Estimates for ideal, clean interfaces

Formula & Method & Remark & Work of separation [J/m2] \\
\hline
R-3m PdCoO2(0001) on P4/mmm MnPd(110) & ML-r²SCAN+rVV10 & - & 4.21 \\
film of L21 Co$_{2}$FeAl (111) on rhombohedral Ba$_{3}$Nb$_{2}$O$_{8}$ (0001) & ML-r²SCAN+rVV10 & this method failed a lab check: work of separation & 0.36 \\
film of trigonal HfS$_{2}$ (0001) on cubic BP (111)B & ML-r²SCAN+rVV10 & - & 0.4 \\
film of C15 ZrW$_{2}$ (110) on tetragonal ZnGeP$_{2}$ (110) & ML-r²SCAN+rVV10 & this method failed a lab check: work of separation & 4.06 \\